Calculated results with some random noise added

A nearest-neighbor pair of P replacing a Ge atom and an Al atom occupying a Ge site in germanium was studied in approximate HSE06, where its E_B (neutral) equals 1.61 eV.

Si on B's site next to Si on B's site in zinc-blende BAs was studied in approximate HSE06, where its fixed-charge binding energy for Si_B(+1) + Si_B(+1) → Si_B–Si_B(+2) equals 0.08 eV.

Sn on Si's site next to interstitial Li in silicon was studied in approximate HSE06, where its binding energy (positive if they attract) (between neutral defects) equals -0.14 eV.

F occupying one O site and Si on the Sc sublattice on neighbouring sites in cubic Sc2O3 in Ia-3 was studied in approximate HSE06, where its defect-pair binding energy for F_O(+1) + Si_Sc(+1) → F_O–Si_Sc(+2) equals 0.28 eV.

Within approximate HSE06, a nearest-neighbor pair of a V_N vacancy and O on the N site in Si2N2O in Cmc21 (remark: v_N(0) can rearrange into a lower defect; v_N can rearrange into a lower defect) is found to have a charge-neutral pair binding energy of 3.05 eV.

Within approximate HSE06, F on N's site next to interstitial F in wurtzite GaN (remark: F_i can rearrange into a lower defect) is found to have a complex binding energy with E_F at the valence band's top of 1.35 eV.

Within approximate HSE06, substitutional Sn on the Ga site next to As on the Ga sublattice in zinc-blende GaAs in F-43m is found to have a binding energy of the complex formed via As_Ga(+1) + Sn_Ga(+1) → As_Ga–Sn_Ga(+2) of -0.14 eV.

Within approximate HSE06, the F_O-Zn_In pair in bixbyite In2O3 in Ia-3 (remark: the host may rearrange around Zn_In(+1)) is found to have a Fermi-level-dependent binding energy at the host's own trapped hole's level of 0.01 eV.

A nearest-neighbor pair of substitutional N on the O sublattice and a N_O substitution in ZrSiO4 in I41/amd was studied in approximate HSE06 (remark: N_O–N_O(+4) may not be converged; the host may rearrange around N_O–N_O(+4)), where its energy released by the reaction N_O(+2) + N_O(+2) → N_O–N_O(+4) equals 3.58 eV.

Within approximate HSE06, Ba substituting for Hf next to a Cu atom at an interstitial site in monoclinic HfO2 (remark: the host may rearrange around Ba_Hf(0)) is found to have a binding energy (positive if they attract) (Ba_Hf(0) + Cu_i(+2) → Ba_Hf–Cu_i(+2)) of 0.1 eV.

Within approximate HSE06, Si on the In sublattice and substitutional S on the P site on neighbouring sites in zinc-blende InP in F-43m is found to have an energy released by the reaction S_P(+1) + Si_In(+1) + e⁻ → S_P–Si_In(+1) of -1.07 eV.

Within approximate HSE06, a N_C substitution beside B on the C site in 4H-SiC is found to have an energy gain upon B_C(-1) + N_C(+1) → B_C–N_C(0) of 0.39 eV.

The Hf-on-Al substitution next to a vacant O site in rhombohedral LaAlO3 in R-3c was studied in approximate HSE06, where its pair binding energy (Hf_Al(+1) + v_O(+1) → Hf_Al–v_O(+2)) equals -0.45 eV.

Within approximate HSE06, the F_O-Hf_Ge complex in quartz-type GeO2 (remark: F_O–Hf_Ge(-1) has rearranged away from the named sites) is found to have a binding energy (positive if they attract) (F_O(-1) + Hf_Ge(0) → F_O–Hf_Ge(-1)) of 0.36 eV.

Within approximate HSE06, the F_O substitutional defect and F at a site normally held by O on neighbouring sites in wurtzite ZnO is found to have a binding energy with pair and constituents neutral of -0.33 eV.

A Si_Al substitution paired with a Zr atom occupying an Al site in alpha-Al2O3 was studied in approximate HSE06, where its binding energy (positive if they attract) (Si_Al(-1) + Zr_Al(-1) → Si_Al–Zr_Al(-2)) equals 1.52 eV.

Within approximate HSE06, the nearest-neighbour configuration of Sc substituting for Hf and the V_O defect in Hf0.5Zr0.5O2 in hafnia's polar orthorhombic form, with Hf and Zr in alternate (001) planes is found to have a pair binding energy (Sc_Hf(0) + v_O(+2) → Sc_Hf–v_O(+2)) of 0.57 eV.

The Li interstitial with the Mg-on-Si substitution as its nearest neighbour in α-quartz SiO2 was studied in approximate HSE06 (remark: the host may rearrange around Mg_Si(0)), where its binding energy in the neutral charge state equals 7.13 eV.

Ga on Si's site next to P on Ge's site in zinc-blende SiGe in F-43m (an ordered alloy) was studied in approximate HSE06, where its neutral binding energy equals 1.41 eV.

Within approximate HSE06, the nearest-neighbour configuration of Nb substituting for Zr and the Zr vacancy in monoclinic ZrO2 (remark: the host may rearrange around Nb_Zr–v_Zr(0); the host may rearrange around v_Zr(-1); v_Zr can rearrange into a lower defect) is found to have a binding energy of the pair in charge state 0 of 0.34 eV.

The Ca-on-Y substitution paired with the O monovacancy at nearest-neighbour distance in cubic Y2O3 in Ia-3 was studied in approximate HSE06, where its complex binding energy for total charge 0 equals 0.45 eV.

A nearest-neighbor pair of a vacancy on the S site and substitutional Cl on the S sublattice in tungstenite (WS2) in P63/mmc was studied in approximate HSE06, where its energy released by the reaction Cl_S(+1) + v_S(0) → Cl_S–v_S(+1) equals -0.19 eV.

A complex of a single S atom replacing C and O occupying one C site at nearest-neighbour separation in diamond was studied in approximate HSE06 (remark: O_C–S_C(0) has rearranged away from the named sites), where its binding energy (positive if they attract) (O_C(0) + S_C(0) → O_C–S_C(0)) equals 5.94 eV.

Ge occupying one Al site adjacent to Si on the Al sublattice in wurtzite AlN in P63mc was studied in approximate HSE06, where its binding energy (positive if they attract) (Fermi level at mid-gap) equals -0.74 eV.

The W_In-V_Ga pair in InGaZnO4 in P2/m (an ordered alloy) was studied in approximate HSE06 (remark: W_In–v_Ga(0) can rearrange into a lower defect; W_In–v_Ga can rearrange into a lower defect; the host may rearrange around v_Ga(0); v_Ga can rearrange into a lower defect), where its binding energy (positive if they attract) (between neutral defects) equals 5.7 eV.

A single Al atom replacing Ti directly beside the H_i defect in rutile TiO2 was studied in approximate HSE06 (remark: sensitive to the host's soft mode), where its energy released by the reaction Al_Ti(-1) + H_i(+1) → Al_Ti–H_i(0) equals -0.17 eV.

Within approximate HSE06, Al replacing a Sn atom beside Al on the Sn site in rutile SnO2 in P42/mnm is found to have a complex binding energy, Al_Sn(-1) + Al_Sn(-1) → Al_Sn–Al_Sn(-2) of -0.29 eV.

An empty O lattice site and a vacant O site on neighbouring sites in β-Ga2O3 was studied in approximate HSE06, where its binding energy (positive if they attract) (between neutral defects) equals 0 eV.

Within approximate HSE06, the V_La defect and Hf occupying one La site side by side in hexagonal La2O3 (remark: a level of Hf_La(0) may be missing) is found to have an energy released by the reaction Hf_La(0) + v_La(-3) → Hf_La–v_La(-3) of 0.62 eV.

A single B atom replacing Be with a single F atom replacing O as its nearest neighbour in wurtzite BeO in P63mc was studied in approximate HSE06 (remark: B_Be–F_O can rearrange into a lower defect), where its energy lowering upon pairing, B_Be(-1) + F_O(-1) → B_Be–F_O(-2) equals 2.23 eV.

A Mg atom occupying a B site next to Mg substituting for B in cubic BN was studied in approximate HSE06, where its stabilization energy of the pair in Mg_B(-1) + Mg_B(0) → Mg_B–Mg_B(-1) equals 0.03 eV.